Estimates for ideal, clean interfaces

cubic PbSe(110)/monoclinic Nb2O5(100) was studied in ML-r²SCAN+rVV10, where its W_sep equals 0.44 J/m^2. Within ML-r²SCAN+rVV10, β-TeO3(01-12)/tetragonal LiOH(001) is found to have a W_sep of 0.52 J/m^2. PbFCl-type BaHBr(001)/trigonal CaMg2As2(0001) was studied in ML-r²SCAN+rVV10, where its W_sep equals 0.23 J/m^2. Within ML-r²SCAN+rVV10, a Ta(110)/antifluorite-type Na2O(110) stack (remark: this method failed a lab check: a work of adhesion's change between two substrates) is found to have a W_sep of 1.91 J/m^2. Within ML-r²SCAN+rVV10, AuCu3-type TmIn3(100)/tetragonal Nb5Si3(100) is found to have a W_sep of 2.92 J/m^2. Within ML-r²SCAN+rVV10, cubic Mo3Si(100)/hexagonal CdS(10-10) (remark: this method failed a lab check: work of separation) is found to have a W_sep of 1.9 J/m^2. Within ML-r²SCAN+rVV10, cubic HfN(100)/cubic Pd13Te3(100) is found to have a W_sep of 3.21 J/m^2. Within ML-r²SCAN+rVV10, cubic Ir(111)/cubic Ar(100) (remark: this method failed a lab check: work of separation) is found to have a W_sep of 0.25 J/m^2. Within ML-r²SCAN+rVV10, hexagonal TiB2(0001)/hexagonal Hf5Si3(0001) is found to have a W_sep of 4.8 J/m^2. Within ML-r²SCAN+rVV10, cubic ZrN(100)/rhombohedral Bi2Te3(0001) (remark: this method failed a lab check: work of separation) is found to have a W_sep of 0.95 J/m^2. Within ML-r²SCAN+rVV10, orthorhombic YGe(010)/fcc Al(100) is found to have a W_sep of 1.91 J/m^2. Pm-3m LuMg(110) on P63/mmc MoS2(0001) was studied in ML-r²SCAN+rVV10 (remark: this method failed a lab check: work of separation), where its W_sep equals 1.46 J/m^2. an In(101)/Al2O3(11−20) (corundum type) stack was studied in ML-r²SCAN+rVV10 (remark: this method failed a lab check: a work of adhesion's change between two substrates), where its W_sep equals 0.6 J/m^2. CrB-type NiB(010)/tetragonal Sr3Ti2O7(001) was studied in ML-r²SCAN+rVV10 (remark: this method failed a lab check: work of separation), where its W_sep equals 0.75 J/m^2. Within ML-r²SCAN+rVV10, P63/mmc Cd(10-11) on P63/mmc NbSe2(0001) is found to have a W_sep of 0.88 J/m^2. Within ML-r²SCAN+rVV10, Pm-3n V3Si(111) on R-3m Bi2Te2S(0001) (remark: this method failed a lab check: work of separation) is found to have a W_sep of 2.34 J/m^2.